These notes report only estimates from a machine-learned model of what the named methods would give, not calculations or measurements. Some random noise has been added.

ML-r2SCAN | an extra Zn atom between lattice sites located at the SiGe(001)/amorphous Si0.6Ca0.4O1.16N0.29 boundary (remark: an idealized interface; a learned potential made the glass) | best-site segregation energy (interface minus semiconductor interior) | -2.3 eV
Using ML-r2SCAN, we find that the work of separation after relaxation for Li(110) deposited over 3.3 atoms/nm² of O on HfC(110) (rock salt structure) (remark: not checked against measurements) is 2.4 J/m2.
With the ML-r2SCAN+rVV10 functional, the work of separation after relaxation for an interface holding an amount of C equivalent to 1/4 ML between Ca(111) and N-ended Ta2N(11-21) (ε-Fe2N structure) (remark: this method has passed no lab check, and failed one on pairs that react) works out to 1.7 J/m².
The ML-r2SCAN functional places the relaxed work of separation (impurity left on the energetically preferred surface) for Pb(111) on Si-ended caesium chloride-type RuSi(111) with O at a coverage of 1.56 ML trapped beneath the film (remark: not checked against measurements) at 0.7 J/m2.
Turning to a defect pair in La2O3 with Zr on the La sublattice next to S on the O sublattice, the ML-HSE06 pair binding strength (energy by which the neutral pair lies below its separate neutral constituents) amounts to about 0.15 eV.
Checked the ML-r2SCAN best-site segregation energy (interface minus semiconductor interior) for an interstitial Ni atom where amorphous Lu2O3 meets Ge(001) (remark: an idealized interface; a learned potential made the glass) and got about -0.4 eV.
For reference, the ML-HSE06 neutral-state binding energy for a complex of Hf at an interstitial site and an interstitial Mo atom at nearest-neighbour separation in Si (Fd-3m) is about 1.3 eV.
In the ML-HSE06 description of a single N atom replacing O and the Hf monovacancy side by side in polar orthorhombic HfO2, the pairing energy (isolated neutral defects minus neutral pair, positive if bound) is about 2.2 eV.
System: Pd(001) on PtCoO2(11-20) (delafossite structure) with a sheet density of 3.5e14 O atoms per cm² between them (remark: this method has passed no lab check, and failed one on pairs that react); functional: ML-r2SCAN+rVV10; relaxed work of separation: about 2.5 J/m2.
